Values estimated by a neural network for materials that may not exist (not simulated directly).

Tl2Mo2TeO9 (space group C2/c)
functional: ML-r²SCAN+rVV10 and HSE06
low-frequency dielectric constant: 18.5

Bi3AuS5 (space group C2/m)
functional: ML-r²SCAN and r²SCAN+rVV10
low-frequency dielectric constant: 59.8